Estimated by a model fitted to DFT

ML-predicted r2SCAN+rVV10 predicts that P4/mmm BaNb7O9(001) on P63/mmc V2AlC(10-10) has a work per unit area to separate the interface into two free surfaces of 1.24 J m⁻².
ML-predicted r2SCAN+rVV10 gives the AgScO2(01-12)/silver indium selenide (101) interface a work per unit area to separate the interface into two free surfaces of 0.88 J m⁻².
ML-predicted r2SCAN+rVV10 gives Pm-3m BaZrO3(100) on R-3m KSmS2(0001) a work per unit area to separate the interface into two free surfaces of 0.59 J m⁻².
ML-predicted r2SCAN+rVV10 gives the VTc(111)/hexagonal carbon(0001) interface a work per unit area to separate the interface into two free surfaces of 1.38 J m⁻².
ML-predicted r2SCAN+rVV10 gives the TbHg(110)/copper germanide (100) interface a work per unit area to separate the interface into two free surfaces of 2.29 J m⁻².
ML-predicted r2SCAN+rVV10 predicts that the scandium monoselenide (100)/AlO2H(100) interface (remark: this method failed a lab check: work of separation) has a work per unit area to separate the interface into two free surfaces of 0.35 J m⁻².
ML-predicted r2SCAN+rVV10 predicts that I4/mcm Ir3Si(110) on P6322 Ni3N(0001) has a work per unit area to separate the interface into two free surfaces of 4.9 J m⁻².
ML-predicted r2SCAN+rVV10 gives the ThNi2(10-10)/tin dioxide (100) interface (remark: this method failed a lab check: work of separation) a work per unit area to separate the interface into two free surfaces of 3.42 J m⁻².
ML-predicted r2SCAN+rVV10 predicts that the cadmium(0001)/CuRhO2(01-12) interface (remark: this method failed a lab check: work of separation) has a work per unit area to separate the interface into two free surfaces of 1.38 J m⁻².
ML-predicted r2SCAN+rVV10 predicts that the monoclinic molybdenum dioxide (10-1)/hexagonal carbon(0001) interface has a work per unit area to separate the interface into two free surfaces of 0.44 J m⁻².
ML-predicted r2SCAN+rVV10 gives the rhodium trifluoride (0001)/Ba3P2O8(0001) interface a work per unit area to separate the interface into two free surfaces of 1.54 J m⁻².
ML-predicted r2SCAN+rVV10 gives the NbRu(110)/TbHg(110) interface a work per unit area to separate the interface into two free surfaces of 3.15 J m⁻².
ML-predicted r2SCAN+rVV10 predicts that the Al5C3N(0001)/neodymium oxide (0001) interface has a work per unit area to separate the interface into two free surfaces of 0.99 J m⁻².
ML-predicted r2SCAN+rVV10 gives the holmium(10-10)/NbIr3(100) interface a work per unit area to separate the interface into two free surfaces of 4.98 J m⁻².
ML-predicted r2SCAN+rVV10 predicts that Pnma PtSi(100) on Pbcn FeAl3Si2(001) has a work per unit area to separate the interface into two free surfaces of 3.27 J m⁻².
ML-predicted r2SCAN+rVV10 predicts that Fd-3m PrMg2(111) on Fm-3m TaC(100) has a work per unit area to separate the interface into two free surfaces of 2.23 J m⁻².
ML-predicted r2SCAN+rVV10 gives Cmcm Pd3S(110) on Pmmn Ag3Sn(001) a work per unit area to separate the interface into two free surfaces of 2.55 J m⁻².
ML-predicted r2SCAN+rVV10 predicts that Im-3m Nb(100) on Pna21 CdP2(100) (remark: this method failed a lab check: work of separation) has a work per unit area to separate the interface into two free surfaces of 3.06 J m⁻².
ML-predicted r2SCAN+rVV10 predicts that R-3m Sr2NI(0001) on F-43m InP(111)B has a work per unit area to separate the interface into two free surfaces of 0.22 J m⁻².
ML-predicted r2SCAN+rVV10 predicts that the dicobalt silicide (101)/LiGa(111) interface has a work per unit area to separate the interface into two free surfaces of 2.43 J m⁻².
ML-predicted r2SCAN+rVV10 gives Pm-3m SrTl(100) on Im-3 IrAs3(100) (remark: this method failed a lab check: work of separation) a work per unit area to separate the interface into two free surfaces of 2.25 J m⁻².
ML-predicted r2SCAN+rVV10 predicts that the VTc(100)/thallium(0001) interface has a work per unit area to separate the interface into two free surfaces of 2.43 J m⁻².
ML-predicted r2SCAN+rVV10 gives Cmcm YGe(001) on R-3m RbLaS2(0001) (remark: this method failed a lab check: work of separation) a work per unit area to separate the interface into two free surfaces of 0.2 J m⁻².
ML-predicted r2SCAN+rVV10 gives P63/mmc V2GaC(0001) on Fm-3m CoSi2(110) a work per unit area to separate the interface into two free surfaces of 4.95 J m⁻².
ML-predicted r2SCAN+rVV10 predicts that the aluminum tantalate (010)/rubidium auride (110) interface has a work per unit area to separate the interface into two free surfaces of 0.69 J m⁻².
ML-predicted r2SCAN+rVV10 gives the titanium diselenide (0001)/Li2CeP2(0001) interface (remark: this method failed a lab check: work of separation) a work per unit area to separate the interface into two free surfaces of 0.54 J m⁻².
ML-predicted r2SCAN+rVV10 predicts that Fm-3m ZrC(100) on P4132 Mo3Al2C(100) has a work per unit area to separate the interface into two free surfaces of 3.31 J m⁻².
ML-predicted r2SCAN+rVV10 gives I4/mmm Sr3Ti2O7(001) on I41/a SrWO4(001) a work per unit area to separate the interface into two free surfaces of 0.79 J m⁻².
ML-predicted r2SCAN+rVV10 predicts that the YZn(100)/Ti2Se(100) interface has a work per unit area to separate the interface into two free surfaces of 2.93 J m⁻².
ML-predicted r2SCAN+rVV10 predicts that the zirconium ditelluride (0001)/scandium oxysulfide (0001) interface (remark: this method failed a lab check: work of separation) has a work per unit area to separate the interface into two free surfaces of 0.26 J m⁻².
ML-predicted r2SCAN+rVV10 gives the Bi2MoO6(120)/Cu2HgGeS4(103) interface a work per unit area to separate the interface into two free surfaces of 0.61 J m⁻².
ML-predicted r2SCAN+rVV10 gives Cmcm YGe(010) on C2 BaTi2O5(10-1) (remark: this method failed a lab check: work of separation) a work per unit area to separate the interface into two free surfaces of 1.56 J m⁻².